Values estimated by a neural network for real and hypothetical materials

1. a-Zn-In-Sn-O (cation ratio Zn:In:Sn = 56:39:5): ML-r2SCAN (remark: a learned potential made the glass) static dielectric constant 14.5
2. Pm-3m FeCo(110) on Cmc21 Ca3Ti2O7(100): ML-r2SCAN+rVV10 (remark: this method failed a lab check) work of separation 1.21 J/m²
3. amorphous germanium silicon aluminum oxide (Si/(Ge+Si+Al) = 0.43, Al/(Ge+Si+Al) = 0.08): ML-r2SCAN+rVV10 (remark: a learned potential made the glass) Young's modulus 56 GPa
4. AuSc3O6 (Pbca), (010) surface: ML-r2SCAN ionization potential 6.69 eV
5. orthorhombic BiCuO$_{3}$ (001) (Pbcm), from the bulk band edges: ML-HSE06 ionization potential 6.53 eV
6. a-In–Ge–Se (31 at.% In, 16 at.% Ge and 53 at.% Se): ML-r2SCAN (remark: a learned potential made the glass) static dielectric constant 21.6
7. ScHgPdCl7 (#2): ML-r2SCAN+rVV10 mean lattice thermal conductivity with one isotope of each element at 300 K by the Boltzmann equation in r2SCAN 0.76 W/(m K)
8. tetragonal PbSnSe$_{3}$ (I4/mcm), Sn-site Sb (SbSn): ML-DD-RSH-CAM (remark: further charges may be stable) transition level above valence band (+1/0) 0.57 eV
9. La6RuIr2Au (R3): ML-r2SCAN estimated band gap 0.00 eV
10. β-Al$_{0.25}$In$_{0.5}$Ga$_{1.25}$O$_{3}$/β-Al$_{1.5}$In$_{0.5}$O$_{3}$ heterojunction, coherently strained to ($\bar{2}$01)-oriented β-Al$_{0.25}$Ga$_{1.75}$O$_{3}$: an ML model of a dielectric-dependent hybrid+SOC (remark: this method failed a lab check) electron barrier from the first layer into the second 1.04 eV
11. β-Al0.25In0.5Ga1.25O3/β-Al0.75In0.25GaO3 on β-Ga2O3(−201): an ML model of a dielectric-dependent hybrid+SOC (remark: this method failed a lab check) hole barrier from the first layer into the second 0.33 eV
12. amorphous magnesium tin indium germanium oxide (In/(Mg+Sn+In+Ge) = 0.26, Sn/(Mg+Sn+In+Ge) = 0.25, Ge/(Mg+Sn+In+Ge) = 0.09): ML-r2SCAN+rVV10 (remark: a learned potential made the glass) Young's modulus 119 GPa